{"compound": "Nb11VB12", "space_group": "Pm", "method": "ML-DFT (r2SCAN)", "lowest plasmon energy ħω_pl [eV]": 23}
{"compound": "orthorhombic Pr6CrGaO12", "space_group": "Cmc21", "system": "calculated at 300 K", "method": "ML-DFT (r2SCAN)", "percent of lattice heat conduction due to interband phonon tunneling": 14}
{"compound": "monoclinic MgHBr", "space_group": "C2/m", "method": "ML-r²SCAN+rVV10 shifted to the HSE06 gap", "optical absorption coefficient for vertical transitions at a wavelength of 589 nm [per μm]": 0}
{"compound": "tetragonal CdCaZn2F8", "space_group": "I-4", "method": "ML-r²SCAN shifted to the HSE06 gap", "static refractive index n(0)": 1.50}
{"compound": "cubic Ca4BiSb3", "space_group": "Pm-3m", "method": "ML-DFT (r2SCAN)", "cohesive energy per atom with spin-orbit coupling (SOC) [eV atom⁻¹]": 3.2}
{"compound": "tetragonal Fr4GeS4", "space_group": "P42/nmc", "method": "ML-r²SCAN+rVV10 shifted to the HSE06 gap", "refractive index nc at 589 nm": 2.1}
{"compound": "monoclinic CaGeSi2O7", "space_group": "C2", "system": "germanium-on-silicon antisite (Ge(Si))", "method": "ML-r²SCAN with HSE06 band edges", "remark": "further charges may be stable", "(+/0) defect level below the bottom of the conduction band [eV]": 5.4}
{"compound": "tetragonal Sc2Ir4InGa", "space_group": "P4/mmm", "method": "ML-DFT (r2SCAN)", "N(EF) [per eV per atom]": 0.09}
{"compound": "ScCuIn", "space_group": "P-62m", "method": "ML-r²SCAN+rVV10", "N(EF) [per eV per atom]": 0.31}
{"compound": "monoclinic MgLaAuTeS2", "space_group": "C2", "method": "ML-r²SCAN+rVV10 and r²SCAN", "hole Fröhlich parameter αh": 1.4}
{"compound": "orthorhombic Au3Cu2Ga", "space_group": "Cmmm", "method": "ML-DFT (r2SCAN)", "unscreened plasma energy of the conduction electrons [eV]": 8.0}
{"compound": "hexagonal FrGaPH", "space_group": "P63mc", "method": "ML-r²SCAN shifted to the HSE06 gap", "direct optical absorption onset E_onset at 1 μm⁻¹ [eV]": 2.2}
{"compound": "triclinic C16H17BrO3S2", "space_group": "P-1", "method": "ML-hybrid DFT (HSE06)", "estimated SOC-corrected band gap [eV]": 3.9}
{"compound": "cubic Al8SbP7", "space_group": "F-43m", "system": "calculated at 300 K", "method": "ML-DFT (r2SCAN)", "cutoff frequency for 90% of the phonon heat transport [1/cm]": 166}
{"compound": "rhombohedral K2SnTe3O12", "space_group": "R-3m", "method": "ML-r²SCAN shifted to the HSE06 gap", "optical absorption coefficient for vertical transitions at a wavelength of 589 nm [per μm]": 0}
{"compound": "monoclinic La2GaIrO6", "space_group": "P21/c", "method": "ML-DFT (r2SCAN)", "maximum phonon gap [1/cm]": 27}
{"compound": "cubic V6AuAg", "space_group": "Pm-3", "method": "ML-DFT (r2SCAN)", "imaginary part of the interband dielectric function at 1.25 eV": 41}
{"compound": "monoclinic Cs3Rb2NbSe6", "space_group": "C2/m", "method": "ML-r²SCAN + SOC", "SOC-induced conduction-band spin splitting [meV]": 0}
{"compound": "Na2MgF4", "space_group": "Pbam", "method": "ML-r²SCAN+U", "average volume per atom [Å^3/atom]": 12}
{"compound": "tetragonal Rb4Ca3H10", "space_group": "I4/mmm", "method": "ML-r²SCAN + SOC", "spin-splitting parameter α of the valence band [eV Å]": 0.000}
{"compound": "Np2UMn3Cd6O18", "space_group": "R-3", "method": "ML-r²SCAN+U and HSE06", "IR intensity of the most intense mode [km/mol]": 5742}
{"compound": "cubic InAlSc", "space_group": "F-43m", "method": "ML-DFT (r2SCAN)", "solar-weighted absorptance of an optically thick sample [%]": 42}
{"compound": "MgLaAsO6", "space_group": "P312", "method": "ML-DFT (r2SCAN)", "maximum phonon gap [1/cm]": 42}
{"compound": "tetragonal Nb2Co9Cu", "space_group": "P4/mmm", "method": "ML-DFT (r2SCAN)", "mean acoustic wave velocity [km s⁻¹]": 3.4}